amorphous Mg58Sb42 oxynitride with 22% N by an ML model of a learned potential => ρ_mass 4.24 g/cm^3
a-Ge8Ga8Se68S16 by an ML model of a learned potential => ρ_mass 3.84 g/cm^3
a-As13S87 by an ML model of a learned potential => ρ_mass 2.27 g/cm^3
amorphous 79.3SiO2-8.7Ta2O5-12TiO2 (mol%) by an ML model of a learned potential => ρ_mass 3.04 g/cm^3
a-Si16Ga9Se75 by an ML model of a learned potential => ρ_mass 3.71 g/cm^3
amorphous Ge38S43Se19 by an ML model of a learned potential => ρ_mass 3.36 g/cm^3
amorphous 42Al2O3-47.3SiO2-10.7Y2O3 (mol%) by an ML model of a learned potential => ρ_mass 3.03 g/cm^3
a-As34Ge15Se42Te9 by an ML model of a learned potential => ρ_mass 4.38 g/cm^3
amorphous 65TiO2-35SiO2 (mol%) by an ML model of a learned potential => ρ_mass 3.34 g/cm^3
amorphous Sr43Si34Ta23 oxide by an ML model of a learned potential => ρ_mass 4.73 g/cm^3
a-Si0.67Y0.18Hf0.15O1.228N0.454 by an ML model of a learned potential => ρ_mass 3.81 g/cm^3
amorphous As32Si15S53 by an ML model of a learned potential => ρ_mass 2.53 g/cm^3
amorphous 38.9Sc2O3-61.1SiO2 (mol%) by an ML model of a learned potential => ρ_mass 3.10 g/cm^3
amorphous Sb63Sr27Y10 oxynitride with 12% N by an ML model of a learned potential => ρ_mass 4.78 g/cm^3
amorphous Si73Y27 oxynitride with 9% N by an ML model of a learned potential => ρ_mass 3.12 g/cm^3
a-Si0.61Sr0.31Y0.08O1.18N0.314 by an ML model of a learned potential => ρ_mass 3.46 g/cm^3
amorphous 47.1SiO2-35.3MgO-10.6Ta2O5-7.1La2O3 (mol%) by an ML model of a learned potential => ρ_mass 4.31 g/cm^3
a-Si0.74Sr0.18Ti0.08O1.635N0.123 by an ML model of a learned potential => ρ_mass 2.78 g/cm^3
a-Si0.64Al0.36O1.463N0.238 by an ML model of a learned potential => ρ_mass 2.53 g/cm^3
amorphous Al43Y34Sb23 oxide by an ML model of a learned potential => ρ_mass 4.25 g/cm^3
amorphous 55SiO2-45MgO (mol%) by an ML model of a learned potential => ρ_mass 2.55 g/cm^3
a-As14Ga10Ge9Te63S4 by an ML model of a learned potential => ρ_mass 5.25 g/cm^3
a-Si0.46Ta0.39La0.15O1.649N0.314 by an ML model of a learned potential => ρ_mass 5.21 g/cm^3
amorphous Al52Si45Ta3 oxynitride with 18% N by an ML model of a learned potential => ρ_mass 2.92 g/cm^3
amorphous 82.2SiO2-5.4Al2O3-9.7MgO-2.7La2O3 (mol%) by an ML model of a learned potential => ρ_mass 2.51 g/cm^3
amorphous 83ZnO-17Al2O3 (mol%) by an ML model of a learned potential => ρ_mass 3.80 g/cm^3
amorphous Si67La30Ti3 oxide by an ML model of a learned potential => ρ_mass 3.56 g/cm^3
a-Si0.66Ta0.34O1.177N0.662 by an ML model of a learned potential => ρ_mass 4.51 g/cm^3
a-Si0.56Sc0.29Al0.15O1.273N0.338 by an ML model of a learned potential => ρ_mass 2.90 g/cm^3
a-As39Sb11Ge7Te32Se11 by an ML model of a learned potential => ρ_mass 5.16 g/cm^3
amorphous Ti58S25Y17 oxide by an ML model of a learned potential => ρ_mass 4.05 g/cm^3
amorphous As51Ti49 oxynitride with 39% N by an ML model of a learned potential => ρ_mass 4.38 g/cm^3